The numbers that follow are not calculations or measurements: all are machine-learned estimates of what the specified method would give. Some random noise has been added.

At the surrogate HSE06 level, the complex binding energy for neutral defects (energy cost of separating the pair) for a vacancy of Te next to F on Te's site in ZnTe (F-43m) is about 0.51 eV.
The entry for Be on Cd's site next to interstitial Na in zinc-blende CdTe (F-43m) records the surrogate HSE06 binding energy E_b for neutral pair from neutral constituents (positive if bound) as 0.5 eV.
Result for the centre in 1L-WS2 resulting from the capture of an extra Zr atom on the monolayer by a single S vacancy, surrogate HSE06 level, binding energy (energy released when two neutral defects form a neutral pair): about 3.6 eV.
For Ca on Si's site next to interstitial S in beta-Si3N4 (P63/m), we find the surrogate HSE06 pair binding energy for neutral pair from neutral constituents (positive means attraction) to be 3.07 eV.
For reference, the surrogate HSE06 E_bind (> 0 is attractive) for neutral pair from neutral constituents for Al in an interstitial position adjacent to Mn in an interstitial position (Alᵢ–Mnᵢ) in rutile germanium dioxide (P4₂/mnm, no. 136) is -0.6 eV.
Checked the surrogate HSE06 binding energy (positive means attraction) for neutral pair from neutral constituents for interstitial Cr next to interstitial W in Si2N2O (Cmc21) and got about 2.5 eV.
